Estimated by a model fitted to DFT

With ML-r²SCAN+rVV10, we obtain for Tl(0001) on rock salt-structured ZrN(001) (remark: this method has passed no lab check, and failed one on pairs that react) a work of separation of 1.17 J/m2.
Calculations on R-3m Pt3Te4(0001) on P63/mmc Dy(10-10) with ML-r²SCAN+rVV10 yield a work of separation of 2.15 J/m2.
Calculations on a film of tetragonal Sr₂Nb₅O₉(001) on fcc Al(110) with ML-r²SCAN+rVV10 yield a work of separation of 1.58 J/m2.
With ML-r²SCAN+rVV10, we obtain for Ga(010) on Bi2O3(010) (bismite structure) (remark: this method failed a lab check: a work of adhesion's change between two substrates) a work of separation of 0.88 J/m2.
Calculations on a film of perovskite Ti₃AlC(100) on cubic ZrN(100) with ML-r²SCAN+rVV10 yield a work of separation of 2.76 J/m2.
Calculations on a film of hexagonal ZrB₂(112̄0) on tetragonal HfSiS(001) with ML-r²SCAN+rVV10 yield a work of separation of 1.36 J/m2.
With ML-r²SCAN+rVV10, we obtain for R-3 Mo3Te4(01-12) on Cmcm TiSi2(010) a work of separation of 1.28 J/m2.
With ML-r²SCAN+rVV10, we obtain for a film of orthorhombic NiGe(011) on NaCl-type ThGe(100) a work of separation of 1.93 J/m2.
Calculations on a film of rutile IrO₂(110) on cubic HoTe(100) with ML-r²SCAN+rVV10 yield a work of separation of 2.96 J/m2.
Calculations on P213 CoSi(100) on Im-3m W(110) with ML-r²SCAN+rVV10 yield a work of separation of 4.63 J/m2.
With ML-r²SCAN+rVV10, we obtain for Pm-3m YPd3(100) on P-4m2 InGaP2(100) [zincblende (110)] (remark: this method failed a lab check: work of separation) a work of separation of 2.56 J/m2.
With ML-r²SCAN+rVV10, we obtain for a film of orthorhombic BiInO₃(110) on cubic GeTe(100) a work of separation of 0.64 J/m2.
With ML-r²SCAN+rVV10, we obtain for a film of MAX-phase Ti₂AlN(0001) on tetragonal PdHg(110) a work of separation of 3.69 J/m2.
With ML-r²SCAN+rVV10, we obtain for a film of orthorhombic Nb₂C(201) on hexagonal NiAs(101̄0) a work of separation of 2.91 J/m2.
Calculations on Pm-3m Ti3AlC(100) on Cmcm TaB(111) with ML-r²SCAN+rVV10 yield a work of separation of 4.1 J/m2.
Calculations on Pm-3m YMg(111) on R-3m PtCoO2(01-12) with ML-r²SCAN+rVV10 yield a work of separation of 3.16 J/m2.
With ML-r²SCAN+rVV10, we obtain for a film of hexagonal NdGa₂(101̄1) on hexagonal ZnO(0001)A (remark: this method failed a lab check: work of separation) a work of separation of 2.73 J/m2.
With ML-r²SCAN+rVV10, we obtain for a film of orthorhombic W₂C(111) on orthorhombic NiSi(011) a work of separation of 3.91 J/m2.
Calculations on a film of Cu3Au-type PaIr₃(100) on CsCl-type SmRh(100) with ML-r²SCAN+rVV10 yield a work of separation of 4.95 J/m2.
Calculations on a film of antiperovskite Ti₃AlN(100) on cubic GaAs(110) with ML-r²SCAN+rVV10 (remark: this method failed a lab check: work of separation) yield a work of separation of 1.72 J/m2.
Calculations on F-43m CdS(100) on Fm-3m Mg2Sn(111) with ML-r²SCAN+rVV10 yield a work of separation of 1.27 J/m2.
With ML-r²SCAN+rVV10, we obtain for a film of orthorhombic ZrGe₂(001) on hexagonal Ti₅Si₃(101̄0) a work of separation of 3.6 J/m2.
With ML-r²SCAN+rVV10, we obtain for a film of orthorhombic BaPd(010) on aragonite-type NdBO₃(101) (remark: this method failed a lab check: work of separation) a work of separation of 0.7 J/m2.
With ML-r²SCAN+rVV10, we obtain for Fd-3m ZnAl2O4(110) on P31c Ge3N4(10-10) a work of separation of 2.93 J/m2.
Calculations on a film of orthorhombic ZrGe₂(021) on cubic LaMg(110) with ML-r²SCAN+rVV10 yield a work of separation of 2.54 J/m2.
Calculations on a film of rhombohedral RbTbSe₂(0001) on cubic InP(111)B with ML-r²SCAN+rVV10 yield a work of separation of 0.54 J/m2.
With ML-r²SCAN+rVV10, we obtain for a film of β′-NbRu(101) on trigonal Co₂AlSi₂(112̄0) a work of separation of 4.16 J/m2.
Calculations on Hf(0001) on tugarinovite-structured WO₂(111) with ML-r²SCAN+rVV10 (remark: this method has passed no lab check, and failed one on pairs that react) yield a work of separation of 3.45 J/m2.
With ML-r²SCAN+rVV10, we obtain for Fm-3m Th(111) on Pm-3n Mo3Ga(111) a work of separation of 3.79 J/m2.
Calculations on I4/mcm TiSb2(112) on Pm-3m HfIr3(111) with ML-r²SCAN+rVV10 yield a work of separation of 3.48 J/m2.
Calculations on a film of hexagonal NiSb(101̄1) on rhombohedral Bi₂Se₃(0001) with ML-r²SCAN+rVV10 (remark: this method failed a lab check: work of separation) yield a work of separation of 0.93 J/m2.
Calculations on a film of hcp Lu(0001) on orthorhombic Cu₂SnTe₃(010) with ML-r²SCAN+rVV10 yield a work of separation of 2.22 J/m2.